{"compound": "CsGdZnSe3", "space_group": "Cmcm", "method": "ML-r2SCAN+rVV10", "isotope-pure κph at T = 300 K, averaged over directions (BTE, r2SCAN) [W/mK]": 1.51}
{"compound": "CdGaYTe4", "space_group": "I-4", "method": "ML-r2SCAN+rVV10", "isotope-pure κph at T = 300 K, averaged over directions (BTE, r2SCAN) [W/mK]": 1.04}
{"compound": "MnTe2O4", "space_group": "P42/mbc", "system": "at 300 K", "method": "ML-r2SCAN+U", "phonon thermal conductivity of the isotopically pure crystal [W/mK]": 2.28}
{"compound": "S1 Se1", "space_group": "P1", "method": "ML-r2SCAN+rVV10", "isotope-pure κph at T = 300 K, averaged over directions (BTE, r2SCAN) [W/mK]": 1.52}
{"compound": "PtZrS4", "space_group": "P-1", "system": "at 300 K", "method": "ML-r2SCAN+rVV10", "phonon thermal conductivity of the isotopically pure crystal [W/mK]": 13.0}
{"compound": "ordered In0.25Al0.75Sb", "space_group": "R3m", "system": "temperature: 300", "method": "ML-r2SCAN+rVV10", "isotope-pure κph at T = 300 K, averaged over directions (BTE, r2SCAN) [W/mK]": 19.0}
{"compound": "Ba2 Be6 Ca4 O18 Th3", "space_group": "C2/c", "system": "at a temperature of 300 K", "method": "ML-r2SCAN", "phonon thermal conductivity of the isotopically pure crystal [W/mK]": 1.86}
{"compound": "MgCd6InTePS6", "space_group": "Imm2", "system": "temperature: 300", "method": "ML-r2SCAN+rVV10", "isotope-pure κph at T = 300 K, averaged over directions (BTE, r2SCAN) [W/mK]": 4.5}
{"compound": "Fe1 Ga2 O7 Sb1", "space_group": "Imma", "system": "at a temperature of 300 K", "method": "ML-r2SCAN+U", "phonon thermal conductivity of the isotopically pure crystal [W/mK]": 6.9}
{"compound": "Gd6 H15 La4 N5", "space_group": "C2221", "system": "at a temperature of 300 K", "method": "ML-r2SCAN+rVV10", "phonon thermal conductivity of the isotopically pure crystal [W/mK]": 5.2}
{"compound": "NaLiTiO3", "space_group": "P-1", "system": "at 300 K", "method": "ML-r2SCAN", "phonon thermal conductivity of the isotopically pure crystal [W/mK]": 4.6}
{"compound": "Ba1 O3 Ra1 Ru2 Se3", "space_group": "R3m", "method": "ML-r2SCAN", "isotope-pure κph at T = 300 K, averaged over directions (BTE, r2SCAN) [W/mK]": 2.99}
{"compound": "VO(AsO4)", "space_group": "C2", "system": "temperature: 300", "method": "ML-r2SCAN", "isotope-pure κph at T = 300 K, averaged over directions (BTE, r2SCAN) [W/mK]": 5.3}
{"compound": "Cs4 K2 O9 Ti3", "space_group": "Cmce", "system": "at a temperature of 300 K", "method": "ML-r2SCAN", "phonon thermal conductivity of the isotopically pure crystal [W/mK]": 0.72}
{"compound": "ordered ZnSn0.5Ge0.5Sb2", "space_group": "I-4", "system": "at a temperature of 300 K", "method": "ML-r2SCAN", "phonon thermal conductivity of the isotopically pure crystal [W/mK]": 13.2}
{"compound": "O8 Sn3 Zn2", "space_group": "C2/m", "method": "ML-r2SCAN", "isotope-pure κph at T = 300 K, averaged over directions (BTE, r2SCAN) [W/mK]": 16.2}
{"compound": "Ti3Be7Zn4O17", "space_group": "Immm", "system": "at 300 K", "method": "ML-r2SCAN", "phonon thermal conductivity of the isotopically pure crystal [W/mK]": 11.0}
{"compound": "As2 Ca1 Cr1 O7", "space_group": "Imma", "system": "at a temperature of 300 K", "method": "ML-r2SCAN", "phonon thermal conductivity of the isotopically pure crystal [W/mK]": 3.7}
{"compound": "Li1 O20 Pd3 Rb3 Se3", "space_group": "P-1", "system": "at a temperature of 300 K", "method": "ML-r2SCAN", "phonon thermal conductivity of the isotopically pure crystal [W/mK]": 1.06}
{"compound": "Cl1 Er1 O1", "space_group": "P4/nmm", "method": "ML-r2SCAN+rVV10", "isotope-pure κph at T = 300 K, averaged over directions (BTE, r2SCAN) [W/mK]": 5.9}
{"compound": "Be1 Cd2 Sb4 Zn1", "space_group": "Pc", "system": "temperature: 300", "method": "ML-r2SCAN", "isotope-pure κph at T = 300 K, averaged over directions (BTE, r2SCAN) [W/mK]": 1.62}
{"compound": "Ca2Sn3O8", "space_group": "C2/m", "system": "at 300 K", "method": "ML-r2SCAN", "phonon thermal conductivity of the isotopically pure crystal [W/mK]": 10.9}
{"compound": "ordered Ca0.625Ba0.375HfO3", "space_group": "Pmc21", "system": "temperature: 300", "method": "ML-r2SCAN", "isotope-pure κph at T = 300 K, averaged over directions (BTE, r2SCAN) [W/mK]": 2.25}
{"compound": "Al2 As3 Ga2 In2 P3", "space_group": "Pm", "method": "ML-r2SCAN+rVV10", "isotope-pure κph at T = 300 K, averaged over directions (BTE, r2SCAN) [W/mK]": 21.4}
{"compound": "Al4 O8 Pb1 Zn1", "space_group": "F-43m", "system": "at a temperature of 300 K", "method": "ML-r2SCAN+U", "phonon thermal conductivity of the isotopically pure crystal [W/mK]": 6.2}
{"compound": "P2 Rb2 Si1", "space_group": "Ibam", "system": "at a temperature of 300 K", "method": "ML-r2SCAN+rVV10", "phonon thermal conductivity of the isotopically pure crystal [W/mK]": 2.19}
{"compound": "Al6 C8 Mg3 Si2", "space_group": "P21/c", "system": "temperature: 300", "method": "ML-r2SCAN", "isotope-pure κph at T = 300 K, averaged over directions (BTE, r2SCAN) [W/mK]": 7.4}
{"compound": "Hg1 Mn1 O3", "space_group": "R-3c", "system": "at a temperature of 300 K", "method": "ML-r2SCAN+U", "phonon thermal conductivity of the isotopically pure crystal [W/mK]": 5.4}
{"compound": "La2FeSbO7", "space_group": "Imma", "system": "at 300 K", "method": "ML-r2SCAN+U", "phonon thermal conductivity of the isotopically pure crystal [W/mK]": 3.00}
{"compound": "Mg1 Nd2 Ni1 O6", "space_group": "P21/c", "system": "temperature: 300", "method": "ML-r2SCAN", "isotope-pure κph at T = 300 K, averaged over directions (BTE, r2SCAN) [W/mK]": 6.3}
{"compound": "ordered ZnGeSb0.5As1.125P0.375", "space_group": "C2", "method": "ML-r2SCAN", "isotope-pure κph at T = 300 K, averaged over directions (BTE, r2SCAN) [W/mK]": 12.3}
{"compound": "Ag3 Hg2 In3 S8", "space_group": "P-4", "system": "at a temperature of 300 K", "method": "ML-r2SCAN+rVV10", "phonon thermal conductivity of the isotopically pure crystal [W/mK]": 0.43}